Approximate values: calculated results with some random noise added.

Using approximate dielectric-dependent hybrid with spin–orbit coupling, we find that the conduction-band edge of the second layer above that of the first layer for the BiAl0.5Sc0.5O3/LaGaO3 heterojunction, strained to SrTiO3 (001) (remark: this method failed a lab check: barrier for electrons) is about 1.31 eV.
Evaluating the dopant segregation energy referenced to the bulk for the aluminum dopant occupying germanium site 4 in atomic plane 1, surrounded by 3 Ti, 2 Ge and 1 Si atoms, in sample 9 of the interface between Si0.5Ge0.5 and amorphous Ti0.50(Si,Ge)0.50 with approximate HSE06 (VASP, unrelaxed) gives about -0.39 eV.
Based on approximate r2SCAN+rVV10 with HSE06 band edges, the valence-band edge of the bottom layer above that of the top layer for monolayer InSe stacked on monolayer Mo0.5W0.5S2 (remark: this method failed a lab check: barrier for holes) is estimated at about 0.5 eV.
Result for the Sn_Ga–v_Ga center in GaAs (remark: Sn_Ga–v_Ga can rearrange into a lower defect; v_Ga can rearrange into a lower defect), approximate r2SCAN level, pairing energy (Sn_Ga[+1] + v_Ga[-2] -> (Sn_Ga–v_Ga)[-1], positive = bound): 0.96 eV.
The entry for Se in place of Si at the interface of GaP on Si(001) (0.84×10¹⁴ per cm²) records the approximate r2SCAN interface segregation energy E_seg with respect to bulk Si as -0.18 eV.
System: the Al_Hf–Al_Hf center in monoclinic HfO2 (P21/c); functional: approximate r2SCAN; energy of the lowest-lying structure found with net charge -2 and pair distance 4.54 Å, referenced to the closest pair: about 0.15 eV.
The p-type Schottky barrier height that approximate r2SCAN+rVV10 with HSE06 band edges assigns to a R-3m PtCoO2(0001) contact on Fd-3m Lu2Sn2O7(110) (remark: this method failed a lab check: a barrier's change between two metals on one substrate) is about 2.99 eV.
Within the approximate r2SCAN approximation, the max. E_TS over solute jumps for Co migration by the vacancy mechanism in W (Im-3m, bcc, on W's site, paired with a vacancy of W) takes the value about 0.72 eV.
Based on approximate r2SCAN+rVV10 with HSE06 band edges, the valence-band edge of the film above that of the substrate for the P2/c GdTaO4(001)/R-3m Sb2Te3(0001) heterojunction (remark: 4f levels left out) is estimated at -3.19 eV.
The pairing energy (neutral pair from neutral constituents, positive = bound) for the Ge_Al–v_Al center in AlN (remark: v_Al can rearrange into a lower defect), according to approximate HSE06, is about 4.39 eV.
